- Ba24Hf5SnO36 (100) surface [P21, No. 4]: ML-r2SCAN meta-GGA ionisation energy 3.29 eV
- AgHg2ScS4 (110) surface [Pmn21, No. 31]: ML-r2SCAN meta-GGA ionisation energy 6.18 eV
- Hg4BeSe5 (102) surface [I-4, No. 82]: ML-r²SCAN+rVV10 ionisation energy 5.58 eV
- Sn(TeO3)2 (100) surface [P21/c, No. 14]: ML-r²SCAN+rVV10 ionisation energy 7.04 eV
- Al2SbP (110) surface [I-42d, No. 122]: ML-r2SCAN meta-GGA ionisation energy 5.47 eV
- Ni3P4SeO15 (0001) surface [P-3, No. 147]: ML-r²SCAN+U ionisation energy 7.27 eV
- V4Mo3O19 (010) surface [C2221, No. 20]: ML-r2SCAN meta-GGA ionisation energy 8.11 eV
- CaCdS2 [R-3m], (0001) surface: ML-r²SCAN+rVV10 ionisation energy 6.01 eV
- NaLi2BN2 [I4/mmm], (114) surface: ML-r2SCAN meta-GGA ionisation energy 3.11 eV
- K2CdSn3Ge2Se8 [R3], (11-20) surface: ML-r²SCAN+rVV10 ionisation energy 4.64 eV
- CdRhF6 [R-3], (10-10) surface: ML-r2SCAN meta-GGA ionisation energy 8.02 eV
- Ba2AuScO4 (102) surface [P4/mmm, No. 123]: ML-r2SCAN meta-GGA ionisation energy 4.17 eV
- TcTeS (10-2) surface [P21/c, No. 14]: ML-r²SCAN+rVV10 ionisation energy 5.00 eV
- K2HgO2 [R-3m], (10-11) surface: ML-r2SCAN meta-GGA ionisation energy 3.38 eV
- Na2BiSbO6 [P2/c], (11-1) surface: ML-r2SCAN meta-GGA ionisation energy 6.01 eV
- K2Rb4BaAl2VF18 [C2/c], (10-2) surface: ML-r²SCAN+U ionisation energy 5.00 eV
- Y2NiMnO6 (10-2) surface [P21/c, No. 14]: ML-r2SCAN meta-GGA ionisation energy 5.46 eV
- HgYAlSiAs4 [P-421m], (102) surface: ML-r2SCAN meta-GGA ionisation energy 5.01 eV
- Mg4BC2N (10-17) surface [R-3m, No. 166]: ML-r2SCAN meta-GGA ionisation energy 3.49 eV
- FrAmF6 (11-26) surface [R-3, No. 148]: ML-r2SCAN meta-GGA ionisation energy 7.98 eV
- Ba4Bi2O (001) surface [P21/m, No. 11]: ML-r²SCAN+rVV10 ionisation energy 2.48 eV
- CaNiO2 [P4/mmm], (110) surface: ML-r²SCAN+U ionisation energy 4.11 eV
- CaZnSnS4 [Pnma], (120) surface: ML-r²SCAN+rVV10 ionisation energy 5.97 eV
- NaBe2ScTe4 (101) surface [I-42m, No. 121]: ML-r²SCAN+rVV10 ionisation energy 5.03 eV